Values estimated by a neural network

Zr₃₅Ti₃₆FeAl₃₆ (R-3m, #166) was studied in ML-r2SCAN meta-GGA, where its formation energy equals -0.4 eV/atom.